Estimated by a model fitted to DFT

crystal & functional & remark & interfacial work of separation [J m⁻²] \\
\hline
Pm-3m FeRh(110) on Cmcm AgCuS(110) & ML-predicted r²SCAN+rVV10 & this method failed a lab check: work of separation & 2.21 \\
Pnma MgB4(100) on P63/mmc LaSeF(0001) & ML-predicted r²SCAN+rVV10 & - & 1.09 \\
trigonal AlAsO$_{4}$(0001) on cubic CaF$_{2}$(111) & ML-predicted r²SCAN+rVV10 & - & 1.18 \\
cubic Pt(111) on orthorhombic LaRhO$_{3}$(110) & ML-predicted r²SCAN+rVV10 & this method failed a lab check: work of separation & 2.21 \\
tetragonal CoPt(001) on tetragonal Cu$_{2}$CdSiTe$_{4}$(103) & ML-predicted r²SCAN+rVV10 & this method failed a lab check: work of separation & 2.68 \\
cubic Pb(100) on hexagonal Na$_{3}$P(0001) & ML-predicted r²SCAN+rVV10 & this method failed a lab check: work of separation & 0.63 \\
orthorhombic PdSi(101) on tetragonal Zr$_{2}$Ni(211) & ML-predicted r²SCAN+rVV10 & - & 3.63 \\
orthorhombic W$_{2}$C(101) on cubic Rb$_{2}$Te(111) & ML-predicted r²SCAN+rVV10 & this method failed a lab check: work of separation & 0.84 \\
orthorhombic HfGe$_{2}$(010) on cubic IrAs$_{3}$(100) & ML-predicted r²SCAN+rVV10 & this method failed a lab check: work of separation & 2.06 \\
cubic FeNi$_{3}$(110) on orthorhombic V$_{2}$C(010) & ML-predicted r²SCAN+rVV10 & - & 4.56 \\
hexagonal TaS$_{2}$(0001) on hexagonal ZrTe(11$\bar{2}$0) & ML-predicted r²SCAN+rVV10 & - & 1.26 \\
hexagonal TaGe$_{2}$(10$\bar{1}$0) on cubic LuPd(100) & ML-predicted r²SCAN+rVV10 & - & 3.48 \\